Estimates from a network trained on simulations for possibly hypothetical materials (not first-principles results).

crystal; space group; system; functional; remark; result
Cu2Se9; P-1; nitrogen-for-selenium substitution; ML-r²SCAN+rVV10 with HSE06 band edges; further charges may be stable; transition level above valence band (0/-1) 0.61 eV
Cu8Sc4Zr3Hf; P1; -; ML-r2SCAN; -; shear modulus 40.4 GPa
Ag3SbSe2S2; C2; barium-for-silver substitution; ML-r²SCAN+rVV10 with HSE06 band edges; further charges may be stable; transition level above valence band (+1/0) 1.06 eV
InMnLaO3; Pnma; -; ML-r²SCAN+rVV10; -; estimated band gap 0.88 eV
C6H4CuN4O2; P212121; -; ML-HSE06; -; static permittivity 4.45
Sn6TiO8; F-43m; -; ML-HSE06; -; electronic permittivity 5.06
Mg3Se2S; P1; -; ML-r2SCAN; -; energy of formation -1.52 eV per atom
MnIrCuAl; I-4m2; -; ML-r2SCAN; -; plasma frequency 4.19 eV